Rough figures, taken from calculations and perturbed at random

## 4H-SiC, interstitial O atom as a nearest neighbour of the Ga_Si substitutional defect
approximate HSE06 results
energy of the -1/-3 transition below the conduction band bottom: 0.25 eV

## cubic BN, Be atom occupying a B site paired with a missing B atom
approximate HSE06 results
remark: Be_B–v_B can rearrange into a lower defect
energy of the -1/-2 transition below the conduction band bottom: 3.58 eV

## 2H-AlN, Al monovacancy adjacent to one Si atom in place of a host Al atom
approximate HSE06 results
E_C − ε(+1/0): 3.89 eV